# ML estimates for known or invented materials

* Sr₃Y₂O₅Te (001) (No. 123), from the bulk band edges: ML-r²SCAN electron affinity χ 3.5 eV
* ZrSc₆Si₄S₁₉ (100) (No. 35), from the bulk band edges: ML-HSE electron affinity χ 4.4 eV
* cadmium sulfide (CdS) (No. 154), (101̄0) surface plane, from the bulk band edges: ML-HSE electron affinity χ 4.5 eV
* Ga2AlPO6 (C2/c), (100) surface, from the bulk band edges: ML-HSE electron affinity χ 2.8 eV